Calculated results with some random noise added

Formula & Space group & Case & Functional & Remark & Result \\
\hline
tetragonal germanium dioxide & - & $\mathrm{Si_{Ge}}$-$\mathrm{N_{O}}$ & approximate HSE & N_O–Si_Ge(+4) has rearranged away from the named sites; the host may rearrange around N_O(+4) & pairing energy ($\mathrm{N_{O}}^{+4}$ + $\mathrm{Si_{Ge}}^{0}$ → ($\mathrm{N_{O}}$-$\mathrm{Si_{Ge}}$)$^{+4}$, positive if bound) 1.74 eV \\
monoclinic hafnium oxide & - & $\mathrm{Zr_{Hf}}$-$\mathrm{S_{O}}$ & approximate HSE & - & pairing energy ($\mathrm{S_{O}}^{+4}$ + $\mathrm{Zr_{Hf}}^{0}$ → ($\mathrm{S_{O}}$-$\mathrm{Zr_{Hf}}$)$^{+4}$, positive if bound) -0.07 eV \\
cubic scandium oxide & Ia$\bar{3}$ & $\mathrm{Zr_{Sc}}$-$\mathrm{Al_{Sc}}$ & approximate HSE & - & pairing energy ($\mathrm{Al_{Sc}}^{0}$ + $\mathrm{Zr_{Sc}}^{0}$ → ($\mathrm{Al_{Sc}}$-$\mathrm{Zr_{Sc}}$)$^{0}$, positive if bound) 0.47 eV \\
α-alumina & - & $\mathrm{H_{i}}$-$\mathrm{F_{O}}$ & approximate HSE & - & pairing energy (neutral defects, positive if bound) 3.93 eV \\
rhombohedral lanthanum aluminate & R$\bar{3}$c & $\mathrm{v_{La}}$-$\mathrm{F_{O}}$ & approximate HSE & - & pairing energy ($\mathrm{F_{O}}^{+1}$ + $\mathrm{v_{La}}^{+1}$ → ($\mathrm{F_{O}}$-$\mathrm{v_{La}}$)$^{+2}$, positive if bound) 0.4 eV \\
2H-molybdenum disulfide & - & $\mathrm{v_{Mo}}$-$\mathrm{Se_{S}}$ & approximate HSE & Se_S–v_Mo(-3) may not be converged; v_Mo(-3) may not be converged & pairing energy ($\mathrm{Se_{S}}^{0}$ + $\mathrm{v_{Mo}}^{-3}$ → ($\mathrm{Se_{S}}$-$\mathrm{v_{Mo}}$)$^{-3}$, positive if bound) 0.5 eV \\
CaF2 & Fm-3m & vacancy of Ca next to a vacancy of Ca & approximate HSE & the host may rearrange around v_Ca–v_Ca(-1); the host may rearrange around v_Ca(0) & pairing energy ($\mathrm{v_{Ca}}^{-1}$ + $\mathrm{v_{Ca}}^{0}$ → ($\mathrm{v_{Ca}}$-$\mathrm{v_{Ca}}$)$^{-1}$, positive if bound) 1.63 eV \\
HfZrO4 & Pc & W on Hf's site next to a vacancy of O, an ordered alloy & approximate HSE & - & pairing energy ($\mathrm{W_{Hf}}^{-2}$ + $\mathrm{v_{O}}^{0}$ → ($\mathrm{W_{Hf}}$-$\mathrm{v_{O}}$)$^{-2}$, positive if bound) 1.65 eV \\
HfSiO4 & I41/amd & Si on Hf's site next to Ti on Hf's site & approximate HSE & - & pairing energy ($\mathrm{Si_{Hf}}^{+1}$ + $\mathrm{Ti_{Hf}}^{0}$ → ($\mathrm{Si_{Hf}}$-$\mathrm{Ti_{Hf}}$)$^{+1}$, positive if bound) 0.25 eV \\
IGZO & P2/m & $\mathrm{v_{In}}$-$\mathrm{Hf_{In}}$, ordered alloy structure & approximate HSE & Hf_In–v_In can rearrange into a lower defect; the host may rearrange around v_In(0) & pairing energy (neutral defects, positive if bound) 2.22 eV \\
B1 magnesium oxide & - & $\mathrm{Ti_{Mg}}$-$\mathrm{Ga_{Mg}}$ & approximate HSE & - & pairing energy ($\mathrm{Ga_{Mg}}^{-1}$ + $\mathrm{Ti_{Mg}}^{0}$ → ($\mathrm{Ga_{Mg}}$-$\mathrm{Ti_{Mg}}$)$^{-1}$, positive if bound) 0.22 eV \\
β-silicon nitride & P6$_3$/m & $\mathrm{v_{N}}$-$\mathrm{O_{N}}$ & approximate HSE & the host may rearrange around O_N–v_N(-4); O_N–v_N(-4) may not be converged; the host may rearrange around O_N(-3); some electrons of O_N(-3) may be the host's own & pairing energy (Fermi level at the conduction band minimum, positive if bound) -0.08 eV \\
α-quartz silica & - & $\mathrm{Ge_{Si}}$-$\mathrm{C_{O}}$ & approximate HSE & C_O–Ge_Si(+3) can rearrange into a lower defect; C_O–Ge_Si(+3) has rearranged away from the named sites; C_O–Ge_Si(+3) may not be converged; C_O–Ge_Si can rearrange into a lower defect; the host may rearrange around C_O–Ge_Si(+3) & pairing energy ($\mathrm{C_{O}}^{+2}$ + $\mathrm{Ge_{Si}}^{0}$ + h⁺ → ($\mathrm{C_{O}}$-$\mathrm{Ge_{Si}}$)$^{+3}$, positive if bound) 2.13 eV \\
baddeleyite (zirconia) & - & $\mathrm{N_{O}}$-$\mathrm{Ca_{Zr}}$ & approximate HSE & the host may rearrange around Ca_Zr–N_O(0) & pairing energy ($\mathrm{Ca_{Zr}}^{-2}$ + $\mathrm{N_{O}}^{+2}$ → ($\mathrm{Ca_{Zr}}$-$\mathrm{N_{O}}$)$^{0}$, positive if bound) 1.01 eV \\